Estimated by a model fitted to DFT

Crystal & Method & Remark & Result \\
\hline
δ-TaNi$_3$(100) on an orthorhombic Nb$_2$C(100) substrate & ML-r2SCAN+rVV10 & - & work of separation (WoS) 4.21 J/m² \\
P2/c ScNbO4(010) on Fm-3m KI(100) & ML-r2SCAN+rVV10 & - & work of separation (WoS) 0.6 J/m² \\
P213 PtAl(111) on Im-3m W(111) & ML-r2SCAN+rVV10 & - & work of separation (WoS) 4.84 J/m² \\
AgMg(110) bonded to Si-terminated RuSi(111) (caesium chloride structure) & ML-r2SCAN+rVV10 & this method has passed no lab check, and failed one on pairs that react & interfacial cleavage energy 2.22 J/m² \\
Pnma Ni2Si(001) on F-43m InP(110) & ML-r2SCAN+rVV10 & this method failed a lab check: work of separation & work of separation (WoS) 2 J/m² \\
face-centered cubic Au(100) on a cubic YZn(100) substrate & ML-r2SCAN+rVV10 & - & work of separation (WoS) 3.42 J/m² \\
Pmn21 TaIrTe4(001) on Pm-3m YB6(110) & ML-r2SCAN+rVV10 & - & work of separation (WoS) 0.79 J/m² \\
cubic LaSe(100) on a zircon-type HfSiO$_4$(110) substrate & ML-r2SCAN+rVV10 & this method failed a lab check: work of separation & work of separation (WoS) 0.79 J/m² \\
delafossite PtCoO$_2$(01$\bar{1}$2) on a hexagonal Zn(0001) substrate & ML-r2SCAN+rVV10 & - & work of separation (WoS) 1.6 J/m² \\
Ti(0001) on ZrO2(100) (polar orthorhombic hafnia structure) & ML-r2SCAN+rVV10 & this method failed a lab check: a work of adhesion's change between two substrates & interfacial cleavage energy 3.17 J/m² \\
pyrite-type PdAs$_2$(110) on a cubic ZrMo$_2$(110) substrate & ML-r2SCAN+rVV10 & - & work of separation (WoS) 3.79 J/m² \\
P4/mbm Nb3Si2(100) on Cmcm Pd3Te2(010) & ML-r2SCAN+rVV10 & - & work of separation (WoS) 3.42 J/m² \\